ML-r²SCAN+rVV10 gives melt-quenched amorphous Si$_{0.54}$Nb$_{0.46}$O$_{2.23}$ (remark: a learned potential made the glass) an energy of formation of -2.89 eV atom⁻¹.
ML-r²SCAN gives amorphous Co66Ta23Si11 (remark: a learned potential made the glass) an energy of formation of -0.07 eV atom⁻¹.
ML-r²SCAN+rVV10 gives melt-quenched amorphous Te$_{0.39}$Se$_{0.28}$Si$_{0.24}$Ta$_{0.09}$ (remark: a learned potential made the glass) an energy of formation of -0.23 eV atom⁻¹.
ML-r²SCAN+rVV10 gives melt-quenched amorphous Ge$_{0.5}$Nb$_{0.27}$Sb$_{0.23}$ (remark: a learned potential made the glass) an energy of formation of 0.06 eV atom⁻¹.
ML-r²SCAN+rVV10 predicts that melt-quenched amorphous silicon-nitrogen-hydrogen (43 at.% Si, 39 at.% N and 18 at.% H, density 2.512 g/cm³) (remark: a learned potential made the glass) has an energy of formation of -0.67 eV atom⁻¹.
ML-r²SCAN+rVV10 predicts that amorphous Zr44Al37Y19 oxide (remark: a learned potential made the glass) has an energy of formation of -3.56 eV atom⁻¹.
ML-r²SCAN predicts that a-Sc$_{0.62}$B$_{0.13}$C$_{0.13}$Si$_{0.12}$ (remark: a learned potential made the glass) has an energy of formation of -0.40 eV atom⁻¹.
ML-r²SCAN+rVV10 gives melt-quenched amorphous boron-nitrogen-hydrogen (67 at.% B, 8 at.% N and 25 at.% H, density 1.746 g/cm³) (remark: a learned potential made the glass) an energy of formation of -0.05 eV atom⁻¹.
ML-r²SCAN+rVV10 predicts that melt-quenched amorphous Si$_{0.47}$W$_{0.25}$N$_{0.2}$H$_{0.08}$ (density 2.580 g/cm³) (remark: a learned potential made the glass) has an energy of formation of -0.16 eV atom⁻¹.
ML-r²SCAN+rVV10 predicts that amorphous La48Hf42Y10 oxide (remark: a learned potential made the glass) has an energy of formation of -3.77 eV atom⁻¹.
ML-r²SCAN+rVV10 gives amorphous Hf76Y24 oxide (remark: a learned potential made the glass) an energy of formation of -3.77 eV atom⁻¹.
ML-r²SCAN+rVV10 predicts that melt-quenched amorphous Al$_{0.44}$W$_{0.3}$Si$_{0.26}$O$_{2.08}$ (remark: a learned potential made the glass) has an energy of formation of -2.73 eV atom⁻¹.